According to ML-r²SCAN, the (010) surface of Ag2PtO3 (P21/c) (from the bulk band edges) has an E_vac − E_VBM of 5.69 eV.
According to ML-r²SCAN+rVV10, a (001)-oriented surface of Mn2Y2Te5 (No. 71) (from the bulk band edges) has an E_vac − E_VBM of 5.39 eV.
At the ML-r²SCAN level, the (001) surface of OsP4 (C2/c) (from the bulk band edges) shows an E_vac − E_VBM of 5.24 eV.
At the ML-HSE level, a (110)-oriented surface of NbSmBa2Cl6 (No. 225) (from the bulk band edges) (remark: 4f levels left out) shows an E_vac − E_VBM of 3.91 eV.
At the ML-HSE level, a (10-14)-oriented surface of CeNaS2 (No. 166) (from the bulk band edges) shows an E_vac − E_VBM of 4.74 eV.
At the ML-r²SCAN level, a (010)-oriented surface of RuLa4Si5O18 (No. 6) (from the bulk band edges) shows an E_vac − E_VBM of 5.54 eV.
At the ML-r²SCAN level, a (010)-oriented surface of indium monoxide (No. 61) (from the bulk band edges) shows an E_vac − E_VBM of 6.10 eV.
According to ML-r²SCAN, a (010)-oriented surface of VNaBaO4 (No. 62) (from the bulk band edges) has an E_vac − E_VBM of 6.46 eV.
At the ML-HSE level, a (011)-oriented surface of GaBa3O4F (No. 62) (from the bulk band edges) shows an E_vac − E_VBM of 4.67 eV.
At the ML-r²SCAN+rVV10 level, a (011)-oriented surface of tin sesquisulfide (No. 2) (from the bulk band edges) shows an E_vac − E_VBM of 5.33 eV.
According to ML-HSE, a (010)-oriented surface of Sc2O5Te (No. 39) (from the bulk band edges) has an E_vac − E_VBM of 7.32 eV.
At the ML-HSE level, a (001)-oriented surface of SnHfO4 (No. 5) (from the bulk band edges) shows an E_vac − E_VBM of 8.40 eV.
According to ML-HSE, the (310) surface of MgSe2O5 (Cm) (from the bulk band edges) has an E_vac − E_VBM of 7.41 eV.
According to ML-HSE, a (210)-oriented surface of CaGeN2 (No. 64) (from the bulk band edges) has an E_vac − E_VBM of 5.01 eV.
According to ML-r²SCAN, the (110) surface of Ba2NiF6 (Immm) (from the bulk band edges) has an E_vac − E_VBM of 6.30 eV.
According to ML-r²SCAN+rVV10, a (001)-oriented surface of C6H4N3Cl (No. 2) (from the bulk band edges) has an E_vac − E_VBM of 6.10 eV.
According to ML-HSE, the (010) surface of C2H7N7O3 (Fdd2) (from the bulk band edges) has an E_vac − E_VBM of 7.61 eV.
According to ML-r²SCAN, a (111)-oriented surface of PdCuO2 (No. 10) (from the bulk band edges) has an E_vac − E_VBM of 5.36 eV.
According to ML-r²SCAN+rVV10, a (001)-oriented surface of Bi7AsSe9S3 (No. 19) (from the bulk band edges) has an E_vac − E_VBM of 5.53 eV.
At the ML-r²SCAN level, a (001)-oriented surface of rubidium pentahydrogen diphosphate (No. 15) (from the bulk band edges) shows an E_vac − E_VBM of 7.72 eV.
According to ML-HSE, a (100)-oriented surface of LuNi(CN)4·5H2O (No. 12) (from the bulk band edges) has an E_vac − E_VBM of 6.93 eV.
At the ML-HSE level, a (111)-oriented surface of C10H13Br2N (No. 43) (from the bulk band edges) shows an E_vac − E_VBM of 6.39 eV.
At the ML-HSE level, a (10-1)-oriented surface of NaSrP3O9·3H2O (No. 2) (from the bulk band edges) shows an E_vac − E_VBM of 8.47 eV.
At the ML-r²SCAN level, the (10-1) surface of Rb2GeO3 (P21/c) (from the bulk band edges) shows an E_vac − E_VBM of 4.36 eV.
According to ML-r²SCAN, a (0001)-oriented surface of Na6TiF12 (No. 166) (from the bulk band edges) has an E_vac − E_VBM of 8.48 eV.
According to ML-HSE, a (201)-oriented surface of potassium hexafluorocuprate(III) (No. 206) (from the bulk band edges) has an E_vac − E_VBM of 8.08 eV.
At the ML-HSE level, a (10-10)-oriented surface of H14Ni2O9 (No. 147) (from the bulk band edges) shows an E_vac − E_VBM of 5.90 eV.
At the ML-r²SCAN level, the (10-10) surface of Ag2ScAlS4 (P-3m1) (from the bulk band edges) shows an E_vac − E_VBM of 6.14 eV.
According to ML-r²SCAN, a (001)-oriented surface of orthorhombic tantalum(V) nitride (from the bulk band edges) has an E_vac − E_VBM of 5.35 eV.
According to ML-HSE, the (001) surface of ThO2F2 (C2/m) (from the bulk band edges) has an E_vac − E_VBM of 7.69 eV.
According to ML-r²SCAN, a (101)-oriented surface of Ga2Ca3O6 (No. 139) (from the bulk band edges) has an E_vac − E_VBM of 5.08 eV.
According to ML-r²SCAN, the (001) surface of Bi8Ge6O23 (P1) (from the bulk band edges) has an E_vac − E_VBM of 5.82 eV.